However they are worded, all statements below give machine-learned estimates of the named method's results, not calculations or measurements. Some random noise has been added.

Checked the ML-HSE06 attachment energy (one extra neutral interstitial joining a neutral cluster, positive if bound) for the complex formed when O at an interstitial site joins a vacancy with one Mg on neighbouring lattice sites in germanium and got 2.01 eV.
Turning to Si containing one Co atom in an interstitial position attached to a dopant-vacancy complex of composition S4V (remark: all defects neutral), the ML-HSE06 interstitial trapping energy amounts to about 0.93 eV.
The neutral binding energy (referenced to the two isolated neutral defects, positive if pairing is favoured) that ML-HSE06 assigns to the Zn interstitial directly beside Ca occupying one Ge site in germanium is about 1.86 eV.
The ML-HSE06 data give the defect-pair binding energy (all species neutral, positive for attraction) for a complex of N at an interstitial site and Se substituting for Ge at nearest-neighbour separation in SiGe as 1.73 eV.
We report the ML-HSE06 binding energy (cost of moving the two defects far apart, all species neutral) for the nearest-neighbour pair of interstitial Zr and a substitutional vanadium atom in silicon as 2.0 eV.
What does ML-HSE06 give for the pair binding energy of a pair of adjacent defects in SiGe (F-43m) comprising an interstitial H atom and Co on the Si sublattice (remark: all defects neutral)? about 2.2 eV.
